Estimates, from a fitted model

# ML-estimated band gap [eV]; ML-estimated ΔH_f [eV/atom]; ML-estimated highest phonon frequency [cm⁻¹]; ML-estimated thermal conductivity [W/(cm K)]
Ba0.04Pb0.96S: 0.54 -0.56 79.6 0.0160
Sn0.68Al0.32O2: 4.3 -2.32 825 0.340
Li0.5K0.5MnAs: 1.0 -0.61 336 0.0424
K0.02Ag0.98CO2: 3.5 -0.89 1691 0.0147
Cl4GaO12Rb: 6.8 -0.51 1106 0.0146
Cs2H2Se10Sn3V2: 1.1 -0.68 880 0.0064
HfIn2Na2S6: 2.6 -1.25 379 0.0106
RbSn0.4Ge0.6F3: 4.3 -2.59 558 0.0085